interface between CuAu (101) and ThH2-structured diplatinum silicide (100) by ML-r2SCAN+rVV10 (remark: this method failed a lab check) → separation work 2.7 J/m²
Ru(0001) on Al-ended Ti2AlN(0001) (211 MAX structure) by ML-r2SCAN+rVV10 (remark: this method failed a lab check) → separation work 4.8 J/m²
V(110) on Zr-ended ZrB2(0001) (aluminium diboride structure) by ML-r2SCAN+rVV10 (remark: this method failed a lab check) → separation work 4.5 J/m²
interface between palladium (001) and B-type pentoxide-structured tantalum pentoxide (111) by ML-r2SCAN+rVV10 (remark: this method failed a lab check) → separation work 1.1 J/m²
Sb(0001) on IrSi(011) (MnP structure) by ML-r2SCAN+rVV10 (remark: this method failed a lab check) → separation work 1.1 J/m²
CuZn(110) on LaScO3(010) (orthorhombic perovskite structure) by ML-r2SCAN+rVV10 (remark: this method failed a lab check) → separation work 1.3 J/m²
interface between cadmium (0001) and zabuyelite-structured lithium carbonate (001) by ML-r2SCAN+rVV10 (remark: this method failed a lab check) → separation work 0.3 J/m²
interface between aluminum (001) and Fe2P-structured palladium silicide (112̄1) by ML-r2SCAN+rVV10 (remark: this method failed a lab check) → separation work 2.7 J/m²
interface between silver (111) and rock salt-structured vanadium carbide (001) by ML-r2SCAN+rVV10 (remark: this method failed a lab check) → separation work 1.6 J/m²
interface between nickel (001) and rock salt-structured strontium oxide (110) by ML-r2SCAN+rVV10 (remark: this method failed a lab check) → separation work 1.7 J/m²
interface between potassium (110) and rock salt-structured potassium bromide (001) by ML-r2SCAN+rVV10 (remark: this method failed a lab check) → separation work 0.2 J/m²
interface between osmium (0001) and zircon-structured yttrium phosphate (100) by ML-r2SCAN+rVV10 (remark: this method failed a lab check) → separation work 0.9 J/m²
K(110) on V-ended V3Si(001) (A15 structure) by ML-r2SCAN+rVV10 (remark: this method failed a lab check) → separation work 1.1 J/m²
interface between antimony (0001) and Mo-ended rhombohedral MoB2-structured molybdenum diboride (0001) by ML-r2SCAN+rVV10 (remark: this method failed a lab check) → separation work 2.1 J/m²
AgMg(110) on BaWO4(001) (scheelite structure) by ML-r2SCAN+rVV10 (remark: this method failed a lab check) → separation work 0.6 J/m²
interface between CuPd (110) and wurtzite-structured beryllium oxide (101̄0) by ML-r2SCAN+rVV10 (remark: this method failed a lab check) → separation work 0.9 J/m²
interface between antimony (0001) and ThH2-structured diplatinum silicide (100) by ML-r2SCAN+rVV10 (remark: this method failed a lab check) → separation work 1.3 J/m²
interface between cobalt (0001) and TaN-ended ε-Fe2N-structured ditantalum nitride (1̄21̄1) by ML-r2SCAN+rVV10 (remark: this method failed a lab check) → separation work 4.2 J/m²
interface between potassium (110) and CrB-structured vanadium monoboride (111) by ML-r2SCAN+rVV10 (remark: this method failed a lab check) → separation work 1.2 J/m²
interface between platinum (001) and fluorite-structured ceria (111) by ML-r2SCAN+rVV10 (remark: this method failed a lab check) → separation work 1.6 J/m²
TiN(001) on Li3PO4(010) (lithiophosphate structure) by ML-r2SCAN+rVV10 (remark: this method failed a lab check) → separation work 0.6 J/m²
interface between gallium (010) and rock salt-structured lithium fluoride (001) by ML-r2SCAN+rVV10 (remark: this method failed a lab check) → separation work 0.2 J/m²
interface between cobalt aluminide (110) and N-ended δ-MoN-structured molybdenum mononitride (112̄0) by ML-r2SCAN+rVV10 (remark: this method failed a lab check) → separation work 2.3 J/m²
interface between tin (100) and titanium disilicide (001) (C54 type) by ML-r2SCAN+rVV10 (remark: this method failed a lab check) → separation work 1.6 J/m²
Na(110) on ZnO(11−20) (wurtzite structure) by ML-r2SCAN+rVV10 (remark: this method failed a lab check) → separation work 1.0 J/m²
interface between niobium (110) and ZrO2-ended cubic perovskite-structured barium zirconate (001) by ML-r2SCAN+rVV10 (remark: this method failed a lab check) → separation work 1.7 J/m²
interface between bismuth (0001) and MoSi-ended A15-structured trimolybdenum silicide (001) by ML-r2SCAN+rVV10 (remark: this method failed a lab check) → separation work 1.6 J/m²
Cu(001) on Si3N4(10−10) (α-silicon nitride structure) by ML-r2SCAN+rVV10 (remark: this method failed a lab check) → separation work 2.1 J/m²
interface between lead (001) and CrB-structured yttrium monosilicide (010) by ML-r2SCAN+rVV10 (remark: this method failed a lab check) → separation work 1.3 J/m²
interface between tungsten (110) and Hf-ended aluminium diboride-structured hafnium diboride (0001) by ML-r2SCAN+rVV10 (remark: this method failed a lab check) → separation work 5.4 J/m²
AgMg(110) on LaOCl(001) (matlockite structure) by ML-r2SCAN+rVV10 (remark: this method failed a lab check) → separation work 0.3 J/m²
Pb(111) on SrHfO3(001) (orthorhombic perovskite structure) by ML-r2SCAN+rVV10 (remark: this method failed a lab check) → separation work 0.6 J/m²